formula	space group	theory	remark	result
Ca2(CN2)Cl2	No. 12	ML-HSE06	-	predicted bandgap energy 5.8 eV
YLuO3/PbHf0.5Ti0.5O3 heterojunction, (001) orientation, at the in-plane lattice constant of CaSnO3	-	an ML model of a dielectric-dependent hybrid+SOC	this method failed a lab check	valence-band edge of the first layer above that of the second layer -0.4 eV